1. Sc6Zn2Ag (Immm): ML-r2SCAN meta-GGA intensity reflection coefficient at 633 nm 57.9 %
2. Ru₂Pd₂Sn₄CoAl₂La₃ (Immm, #71): ML-r2SCAN meta-GGA first (lowest) plasmon energy 13.6 eV
3. Hf₂₁Ca₆B₂O₅₁ (Pmc2₁, #26): ML-r2SCAN meta-GGA vm 3.38 km/s
4. Ba3Pd8Sb3 (C2/m): ML-r2SCAN+rVV10 DOS(EF) (with SOC) 0.407 per eV per atom